Crystal & Space group & Theory & E_form [eV per atom] \\
\hline
Ir2MoSi3 & Pmc21, No. 26 & ML-DFT (r2SCAN) & -0.59 \\